Estimates, from a fitted model

Columns: ML-estimated atomic volume [Å³/atom]; ML-estimated polycrystalline bulk modulus [GPa]; ML-estimated thermal conductivity [W m⁻¹ K⁻¹]; ML-estimated Debye temperature θ_D [K]
Sr4Tl2Cd2HgO10: 15.39 100 1.58 280
Li5AsS3I2: 23.2 21 0.94 220
ErMoO$_{4}$: 12.39 160 4.12 450
TlCd$_{3}$As$_{2}$Br$_{3}$: 28.6 28 0.67 150
P-1 K3TcMo4N4O2: 15.46 90 5.8 330
rhombohedral CoCa$_{9}$NaV$_{7}$O$_{28}$ (R3c): 13.45 90 2.25 460
FeSbMoO$_{7}$: 13.57 90 4.04 390
Be$_{2}$Nb$_{2}$AlO$_{6}$F$_{5}$: 12.13 90 2.55 530
Pb8Gd4H2O: 23.7 56 10.6 160
Li2SO3: 11.40 37 2.47 460
Dy$_{6}$FeCo$_{0.08}$Te$_{1.92}$: 26.2 59 1.09 200
trigonal GaMgGeH (P3m1): 16.72 50 5.2 350
SrB$_{2}$H$_{14}$N$_{2}$: 9.54 16 2.02 350
VTeF$_{3}$: 16.94 23 1.37 210
Cs$_{3}$BH$_{6}$: 21.2 12 0.99 160
Ba$_{14}$In$_{4}$Cu$_{2}$Si$_{7}$: 33.7 31 0.58 180